ML-r2SCAN on a learned potential's paths gives Zn migration by the interstitial mechanism in ZnGeO3 (P1) (charge: 2, path: the easiest) an activation energy for migration of 0.72 eV.

ML-r2SCAN on a learned potential's paths predicts that Ba diffusing interstitially in Ba2CuO3 (No. 71) (ion charge: 2, path: the easiest) has an activation energy for migration of 1.24 eV.

ML-r2SCAN+rVV10 on a learned potential's paths predicts that Pb diffusing interstitially in Am3Ni4Pb3I8 (No. 173) (ion charge: 1, path: the easiest) has an activation energy for migration of 0.59 eV.

ML-r2SCAN on a learned potential's paths predicts that Ca migration by the vacancy mechanism in Ca6AuY2 (P42/mnm) (path: the easiest) has an activation energy for migration of 0.39 eV.

ML-r2SCAN on a learned potential's paths predicts that Ni vacancy diffusion in Ca3Ni6AlB2 (No. 166) (path: the easiest) has an activation energy for migration of 1.62 eV.

ML-r2SCAN+rVV10 on a learned potential's paths gives In vacancy diffusion in In3SnBi (No. 12) (path: the easiest) an activation energy for migration of 0.33 eV.

ML-HSE06 on a learned potential's paths gives Be migration by the vacancy mechanism in BeNb2O4 (Pbcm) (charge: 2, path: the easiest) an activation energy for migration of 1.06 eV.

ML-r2SCAN+rVV10 on a learned potential's paths predicts that Sn vacancy diffusion in SnGeSb2 (No. 6) (ion charge: 2, path: the easiest) has an activation energy for migration of 0.91 eV.

ML-HSE06 on a learned potential's paths gives Zn migration by the interstitial mechanism in Zn4Te3S (P-43m) (charge: 2, path: the easiest) an activation energy for migration of 0.50 eV.

ML-HSE06 on a learned potential's paths gives O vacancy diffusion in LaSc3O6 (No. 206) (ion charge: -2, path: the easiest) an activation energy for migration of 0.59 eV.

ML-r2SCAN on a learned potential's paths predicts that O vacancy diffusion in SiO2 (No. 29) (ion charge: -2, path: the easiest) has an activation energy for migration of 1.02 eV.

ML-r2SCAN on a learned potential's paths predicts that O diffusing interstitially in zinc blende ZnO (path: the easiest) has an activation energy for migration of 0.98 eV.